| Formula | Symmetry | Method | Direct absorption edge (α = 10 μm⁻¹) [eV] |
|---|---|---|---|
| Au2SnSeS2 | Cmc21 | ML-r2SCAN+rVV10 shifted to the HSE06 gap | 2.5 |
| Br1 F2 Rb1 Zn1 | Cmcm, No. 63 | ML-r2SCAN+rVV10 shifted to the HSE06 gap | 6.4 |
| O20 Pb1 Sn8 Th1 | P4bm, No. 100 | ML-r2SCAN+rVV10 shifted to the HSE06 gap | 4.3 |
| B6 Cs4 S5 | P31m, No. 157 | ML-r2SCAN+rVV10 shifted to the HSE06 gap | 4.5 |